These calculated values have been blurred a little, so none is exact

1. α-Al2O3, complex of C on the Al site and N at an O site: approximate HSE06 binding energy (positive if they attract) (between neutral defects) 4.45 eV
2. monoclinic HfO2 [P21/c], substitutional W on the Hf site in the first coordination shell of one Sc atom in place of a host Hf atom: approximate HSE06 -1/-2 ionization level above the VBM 5.25 eV
3. monoclinic ZrO2 [P21/c], substitutional C on the O sublattice paired with a F atom occupying an O site: approximate HSE06 (remark: C_O–F_O(+7) may not be converged) transition level above valence band (+7/+5) 2.04 eV
4. zinc-blende AlAs [F-43m], Be_Al-H_i complex: approximate HSE06 neutral complex dissociation energy 2.28 eV
5. wurtzite AlN [P63mc], nearest-neighbor pair of magnesium replacing an aluminum atom and calcium on the aluminum site: approximate HSE06 E(-1/-2) − E_VBM 1.57 eV
6. A-type La2O3, nearest-neighbor pair of a H atom at an interstitial site and a vacant O site: approximate HSE06 (remark: the atom fills the vacancy) transition level above valence band (+3/+1) 2.15 eV
7. MgO [Fm-3m], complex of substitutional Ga on the Mg site and Ti on the Mg sublattice at nearest-neighbour separation: approximate HSE06 ε(+1/-1) referenced to the valence band edge 5.19 eV
8. crystalline InGaZnO4, with Ga and Zn ordered in rows, Sn replacing an In atom beside Mg in place of one Zn atom: approximate HSE06 binding energy with pair and constituents neutral 0.47 eV
9. wurtzite GaN [P63mc], iron substituting for gallium next to a missing gallium atom: approximate HSE06 -1/-2 thermodynamic level (from VBM) 1.48 eV
10. 4H-SiC, Ga replacing a Si atom paired with a vacant Si site: approximate HSE06 (remark: Ga_Si–v_Si(+1) can rearrange into a lower defect; Ga_Si–v_Si(0) can rearrange into a lower defect; Ga_Si–v_Si can rearrange into a lower defect; at or just beyond a band edge in HSE06) thermodynamic +1/0 level above the valence band -0.22 eV
11. GaAs [F-43m], argon migration by the interstitial mechanism, zinc-blende, charge 0: approximate HSE06 migration enthalpy (in all three dimensions) 0.71 eV
12. zinc-blende CdTe, vacancy on the Cd sublattice paired with a vacant Cd site at nearest-neighbour distance: approximate HSE06 (remark: v_Cd–v_Cd(0) can rearrange into a lower defect; the host may rearrange around v_Cd–v_Cd(0); v_Cd–v_Cd can rearrange into a lower defect) equilibrium binding energy at mid-gap 0.44 eV
13. rutile GeO2 [P42/mnm], nearest-neighbor pair of a H_i interstitial and a nitrogen atom occupying an oxygen site: approximate HSE06 (remark: N_O–H_i(+6) can rearrange into a lower defect; N_O–H_i(+6) may not be converged; the host may rearrange around N_O–H_i(+6); N_O(+5) can rearrange into a lower defect; N_O(+5) may not be converged; the host may rearrange around N_O(+5)) binding energy (positive if they attract) (N_O(+5) + H_i(+1) → N_O–H_i(+6)) -1.43 eV
14. HfZrO4 [Pc], nearest-neighbor pair of tungsten in place of one hafnium atom and nitrogen substituting for oxygen, an ordered alloy: approximate HSE06 (remark: a level of N_O–W_Hf may be missing) binding energy (positive if they attract) (between neutral defects) 2.35 eV
15. C54 TiSi2, vacancy-assisted Ta on Ti sites (with V_Ti): approximate r2SCAN hopping barrier for long-range diffusion (in all three dimensions) 4.94 eV
16. fluorite CaF2, nearest-neighbor pair of Y at a Ca site and substitutional La on the Ca sublattice: approximate HSE06 (remark: the host may rearrange around La_Ca–Y_Ca(0); the host may rearrange around La_Ca–Y_Ca(-1)) 0/-1 level below the conduction band minimum 1.32 eV
17. diamond, diffusing Hf interstitials, q = +1, unpaired electrons: 1: approximate r2SCAN (remark: In r2SCAN a form with the displaced host atom further from the guest, or the host further rearranged, lies up to 1.2 eV below the lowest compact form) migration barrier (in all three dimensions) 2.81 eV
18. β-Si3N4 [P63/m], Ge_Si-H_i complex: approximate HSE06 fixed-charge binding energy for Ge_Si(0) + H_i(-1) → Ge_Si–H_i(-1) 0.54 eV
19. diamond cubic Si [Fd-3m], substitutional Te on the Si sublattice paired with a N interstitial: approximate HSE06 energy lowering upon pairing, Te_Si(+1) + N_i(0) → Te_Si–N_i(+1) 1.14 eV
20. β-Ga2O3, Be_Ga substitution next to a H interstitial: approximate HSE06 binding energy with pair and constituents neutral 4.49 eV
21. alpha-quartz SiO2, single Hf atom replacing Si in the first coordination shell of a vacancy left by a missing Si atom: approximate HSE06 (remark: a lower state of Hf_Si–v_Si(+1) may be missing; Hf_Si–v_Si can rearrange into a lower defect) fixed-charge binding energy for Hf_Si(0) + v_Si(0) + h⁺ → Hf_Si–v_Si(+1) 3.56 eV
22. wurtzite ZnO, interstitial H in the first coordination shell of the Si_Zn substitutional defect: approximate HSE06 thermodynamic +3/+1 level above the valence band 2.5 eV
23. SiGe [F-43m], interstitial Mn [0], ordered zinc-blende, unpaired electrons: 3: approximate HSE06 diffusion barrier (in all three dimensions) 0.68 eV
24. rock-salt TiN, interstitial F: approximate r2SCAN kinetic barrier to long-range diffusion (in all three dimensions) 1.24 eV